Every entry in this file is a machine-learned estimate of what the listed functional would return, not a calculated or measured result. Some random noise has been added.

ML-estimated r2SCAN | the Na(110)/N-terminated ε-TaN-structured TaN(11-21) stack with 1/2 ML of P between the layers (remark: not checked against measurements) | separation energy per unit area (after relaxation, impurity kept on the side that minimizes the energy) | about 1.45 J/m2
Result for Ba(110) on N-terminated Ti3AlN(001) with 1.3e15 atoms/cm² of F trapped beneath the film (remark: this method has passed no lab check, and failed one on pairs that react), ML-estimated r2SCAN+rVV10 level, work of separation (relaxed separated slabs minus the joined interface, per unit area, with the impurity on its preferred side): about 0.7 J/m2.
[ML-estimated r2SCAN] The relaxed work of separation (cost per unit area of detaching the film, with the impurity on the more favourable face) for Rh(001)/ZnGa2O4(001) with 8.7 atoms/nm² of N between film and substrate (remark: not checked against measurements) is about 0.3 J/m2.
Result for In(101) on MoSi-terminated Mo3Si(001) with 9.3 B atoms per square nanometre between them (remark: this method has passed no lab check, and failed one on pairs that react), ML-estimated r2SCAN+rVV10 level, interfacial work of separation (both surfaces relaxed, impurity retained by the one that binds it more strongly): 1.8 J/m2.
We consider Y(0001)/MgO(001) with a sheet density of 6.8e14 N atoms per cm² between film and substrate (remark: this method failed a lab check: a work of adhesion's change between two substrates), for which the ML-estimated r2SCAN+rVV10 relaxed work of separation (cost per unit area of detaching the film, with the impurity on the more favourable face) is about 0.6 J/m2.
ML-estimated r2SCAN relaxed separation energy per unit area for the interface between Ta(110) and GaN(10-10) containing an amount of Cl equivalent to 0.89 ML (remark: not checked against measurements): about 0.18 J/m2.
If you need the work of separation (relaxed separated slabs minus the joined interface, per unit area, with the impurity on its preferred side) for the In(101)/Al-terminated Ti2AlN(0001) junction incorporating 1.29 ML of C (remark: not checked against measurements), ML-estimated r2SCAN gives 0.5 J/m2.
Evaluating the relaxed separation work (lower of the values for leaving the impurity on the film or on the substrate) for the interface between Cu(001) and ZrN(001) containing H impurities at 8.4e14 cm⁻² (remark: not checked against measurements) with ML-estimated r2SCAN gives 1.2 J/m2.
Question: For a layer of Pd(111) on a substrate of β-silicon nitride-structured Si3N4(10-10) with a sheet density of 5.7e14 Cl atoms per cm² sandwiched between them (remark: this method failed its lab check), what is the work of separation (relaxed separated slabs minus the joined interface, per unit area, with the impurity on its preferred side) in ML-estimated r2SCAN+rVV10? Answer: 1.01 J/m2.
For reference, the ML-estimated r2SCAN work of separation after relaxation for the In(101)/B-terminated TaB2(0001) interface after the addition of 1.2e15 atoms/cm² of Cr (remark: not checked against measurements) is 2.1 J/m2.
Estimated work of separation after relaxation for the Cu(111)/Pd2Si(10-11) stack with 9.4 atoms of Al per square nanometre between the layers (remark: not checked against measurements) (ML-estimated r2SCAN): 2.4 J/m2.
